Estimates for ideal, clean interfaces

| formula | method | remark | work of separation [J/m²] |
|---|---|---|---|
| P42/mnm MoO2(001) on P63/m Nb3Te4(10-10) | ML-r2SCAN+rVV10 | - | 1.42 |
| Fm-3m LaBi(100)/P-3m1 TiTe2(0001) interface | ML-r2SCAN+rVV10 | - | 0.67 |
| Cr(110) in contact with MgF2(101) | ML-r2SCAN+rVV10 | this method failed a lab check: a work of adhesion's change between two substrates | 0.72 |
| P4/mmm SrNb4O6(001)/R-3m PdCoO2(01-12) interface | ML-r2SCAN+rVV10 | - | 1.82 |
| P4/mmm FePd(001)/I4/mmm La2BiO2(103) interface | ML-r2SCAN+rVV10 | - | 1.97 |
| P-3m1 Nd2O3(0001)/Pnma SrIn2O4(001) interface | ML-r2SCAN+rVV10 | - | 1.51 |
| Pm-3m FeNi3(100)/P42/mmc PtS(110) interface | ML-r2SCAN+rVV10 | this method failed a lab check: work of separation | 3.02 |
| P42/mnm FeF2(001)/R-3m YOF(0001) interface | ML-r2SCAN+rVV10 | - | 0.77 |
| R-3c Ni3C(01-12)/Pm-3m YZn(111) interface | ML-r2SCAN+rVV10 | - | 4.19 |
| I4/mmm WSi2(110) on Pm-3m ScAl3(111) | ML-r2SCAN+rVV10 | - | 2.96 |
| Pm-3m SrMg(110)/Fm-3m ScB12(110) interface | ML-r2SCAN+rVV10 | - | 2.72 |
| Pm-3m FeCo(110)/C2/m CuAl(10-1) interface | ML-r2SCAN+rVV10 | - | 3.35 |
| P63/mmc Li3As(10-10)/C2/m Ga4GeO8(20-1) interface | ML-r2SCAN+rVV10 | - | 0.83 |
| Pt(001) on Nb2O5(110) (B-type pentoxide structure) | ML-r2SCAN+rVV10 | this method failed a lab check: a work of adhesion's change between two substrates | 1.13 |
| P6222 NbGe2(10-10)/Pnma SrY2O4(001) interface | ML-r2SCAN+rVV10 | this method failed a lab check: work of separation | 1.54 |
| Mg(0001) on ZrSiO4(100) (zircon structure) | ML-r2SCAN+rVV10 | this method failed a lab check: a work of adhesion's change between two substrates | 0.94 |